Compound; Method; Remark; W_sep [J/m^2]
Au(001) coating on Ti-terminated orthorhombic perovskite-structured CaTiO3(010); ML-r2SCAN+rVV10; this method failed a lab check; 0.89